Properties predicted by machine learning for real and hypothetical materials (not simulated directly):

Al2In2Ga2GeTe5 (P-1)
functional: ML-r²SCAN+rVV10
maximum phonon gap: 75 cm⁻¹

Cr$_5$As$_4$O$_{16}$ (P-1)
functional: ML-DFT-HSE06
largest atomic magnetic moment: 2.84 Bohr magnetons